These calculated values have been blurred a little, so none is exact

monoclinic HfO2, one Sr atom in place of a host Hf atom adjacent to Mg occupying one Hf site by approximate HSE06 (remark: the host may rearrange around Mg_Hf–Sr_Hf(0); the host may rearrange around Sr_Hf(0)) -> fixed-charge binding energy (q = 0) 1.52 eV
3C-SiC in F-43m, Cl_C substitution by approximate HSE06 -> transition level above valence band (+2/+1) 1.82 eV